crystal & theory & remark & n-type SBH [eV] \\
\hline
film of tetragonal HfSiS(001) on cubic GaAs(110) & ML-r²SCAN+rVV10 with HSE06 band edges & this method failed a lab check & 0.81 \\
film of tetragonal WSi₂(101) on SnSe(010) [Cmcm] & ML-r²SCAN+rVV10 with HSE06 band edges & this method failed a lab check & 0.10 \\